compound & symmetry & functional & remark & estimated min. direct gap [eV] \\
\hline
Sm$_{2}$NiO$_{4}$ & Cmce & ML-HSE06 hybrid DFT & 4f levels left out & 3.72 \\
Y$_{2}$MoO$_{6}$ & P2/c & ML-r2SCAN meta-GGA & - & 2.85 \\
FrCsTe$_{2}$ & P-62m & ML-r2SCAN+rVV10 & - & 1.19 \\
Tl$_{3}$RbAs$_{2}$O$_{5}$ & Cm & ML-r2SCAN+rVV10 & - & 2.64 \\
MgZnNi$_{3}$O$_{8}$ & R-3m & ML-HSE06 hybrid DFT & - & 2.48 \\
CuPbPuCl6 & P-31c & ML-HSE06 hybrid DFT & - & 3.02 \\
Ag$_{2}$HfSnO$_{5}$ & P-1 & ML-r2SCAN+rVV10 & - & 1.19 \\
Mg$_{3}$In$_{2}$GaP$_{3}$Se$_{3}$ & P3m1 & ML-HSE06 hybrid DFT & - & 1.75 \\
Dy$_{2}$SeS$_{2}$ & P2$_{1}$/c & ML-HSE06 hybrid DFT & 4f levels left out & 2.61 \\
Tl$_{3}$Cr$_{4}$Fe$_{3}$HgF$_{24}$ & P-1 & ML-r2SCAN+U & - & 1.26 \\
CuN$_{3}$H$_{6}$O$_{3}$I & P-1 & ML-HSE06 hybrid DFT & - & 3.38 \\
CaMgVRuO$_{6}$ & C2/m & ML-HSE06 hybrid DFT & - & 1.77 \\